Properties predicted by machine learning for real and hypothetical materials (not calculations).

We ran ML-r2SCAN+rVV10 on Ca$_{2}$GaIO$_{3}$ [Cm] (temperature: 300) and found that its mean lattice thermal conductivity with one isotope of each element at 300 K by the Boltzmann equation in r2SCAN is 3.18 W/(m K).
When Ta(110) on GeO2(0001) (quartz structure) is calculated with ML-r2SCAN+rVV10 with HSE06 band edges, the electron barrier is 0.73 eV.
When amorphous Bi46Te29Ga25 oxide is calculated with ML-r²SCAN (remark: a learned potential made the glass), the static dielectric constant is 21.1.
We ran ML-r2SCAN with HSE06 band edges on a Th$_{Sr}$ center in AuScSe$_{3}$Sr [Cmcm] (remark: further charges may be stable) and found that its transition level above valence band (0/-1) is 1.58 eV.
We ran an ML model of the study of adsorption in HSE06 (starting from r2SCAN's structures) on the (001) surface of Y11In6Ge4 [I4/mmm] and found that its adsorption energy of CO by HSE06 is -1.81 eV.
When Nb2TiIrN [P4/mmm, #123] is calculated with ML-r²SCAN, the bulk modulus is 252 GPa.
When thulium borate [C2/c] is calculated with ML-PBE0 (remark: without LO-TO splitting), the highest zone-center phonon is 1172 cm⁻¹.
We ran ML-r²SCAN on GaRhSc [Pnma] and found that its estimated band gap is 0.00 eV.
When Ga$_{4}$Lu$_{2}$O$_{9}$(10-14) [P-3c1] is calculated with ML-r²SCAN, the ionization energy is 6.27 eV.
When InP(110) grown on TaON(100) is calculated with ML-r2SCAN+rVV10 with HSE06 band edges, the valence offset (film less substrate) is 1.80 eV.
We ran ML-r2SCAN+rVV10 with HSE06 band edges on a Ca$_{Se}$ center in Ca$_{2}$CdHgSe$_{4}$ [I-42m] (in the growth that favours it most) (remark: further charges may be stable) and found that its formation energy with Fermi level in mid gap is 2.58 eV.
We ran ML-HSE06 on Ba2ZrF8 [I-42d] and found that its estimated band gap is 8.58 eV.